Surrogate-model predictions

At the ML-estimated r2SCAN+rVV10 level, P6/mmm YGa2(10-11) on I4/mcm SrS2(100) (remark: this method failed a lab check: work of separation) shows a work of separation of 1.98 J/m².
At the ML-estimated r2SCAN+rVV10 level, the fcc Ag(100)/cubic LaSn$_3$(110) interface shows a work of separation of 1.47 J/m².
According to ML-estimated r2SCAN+rVV10, the tetragonal NbP(101)/CsCl-type TmTl(110) interface has a work of separation of 2.75 J/m².
At the ML-estimated r2SCAN+rVV10 level, the orthorhombic Zr$_2$Se(100)/cubic Nb$_3$Sn(110) interface shows a work of separation of 2.69 J/m².